Formula, Symmetry, Case, Functional, Result
Bi₅AlSn₃, "P6₃/mcm, No. 193", (101̄0) surface, ML-r2SCAN, r²SCAN ΔE_ads(H) 0.10 eV
MoGe₂, "Pnma, No. 62", (0 0 1) surface, ML-r2SCAN, ΔE_ads(CO) at the r²SCAN level -1.59 eV
La₂Ga₃Sn₃, "Pmmm, No. 47", (0 0 1) surface, an ML model of the study of adsorption in HSE06 (starting from r²SCAN+rVV10's structures), sulfur adsorption energy calculated with the HSE06 hybrid functional -1.41 eV
NaMnGe, P4/nmm, (001) surface, ML-RPBE, DFT-RPBE CO adsorption energy -0.12 eV
Ta5AuC4, P63/mmc, (0001) surface, ML-r2SCAN, r²SCAN ΔE_ads(Cl) -2.11 eV
ScPdAs, "Pnma, No. 62", (2 1 0) surface, an ML model of the study of adsorption in HSE06 (starting from r²SCAN's structures), adsorption energy E_ads of CO calculated with the HSE06 hybrid functional -0.98 eV
CuBi₂, "Pa3̄, No. 205", (1 0 0) surface, ML-r2SCAN, r²SCAN ΔE_ads(H) 0.39 eV
Sc₂WO₆, "P2₁2₁2₁, No. 19", (0 1 1) surface, an ML model of the study of adsorption in HSE06 (starting from r²SCAN's structures), adsorption energy E_ads of OH calculated with the HSE06 hybrid functional 1.28 eV
ordered Ta₀.₅Nb₀.₅S₂, "P6̄m2, No. 187", (0001) surface, ML-RPBE, Cl adsorption energy (RPBE) 0.80 eV
Mg₂Ag₆Zn, "P4₂/mnm, No. 136", (1 0 0) surface, ML-RPBE, H adsorption energy (RPBE) 0.20 eV
PdPt₄Zn₅, "P4/mmm, No. 123", (1 1 2) surface, ML-RPBE, O adsorption energy (RPBE) 1.05 eV
Zr2Re3Ag, P63/mmc, (10-12) surface, ML-RPBE, C adsorption energy (RPBE) 0.92 eV
Pd3W7, C2/m, (11-2) surface, ML-RPBE, DFT-RPBE CH₃ adsorption energy 0.19 eV
HfZr3N2, P-43m, (110) surface, an ML model of the study of adsorption in HSE06 (starting from r²SCAN's structures), hydrogen adsorption energy calculated with the HSE06 hybrid functional -1.36 eV
Ti4Au4C3, P-3m1, (0001) surface, ML-r2SCAN, r²SCAN ΔE_ads(H) 0.29 eV
MnV₂GaMo₂, "Pmc2₁, No. 26", (1 0 0) surface, ML-RPBE, DFT-RPBE CO adsorption energy -1.95 eV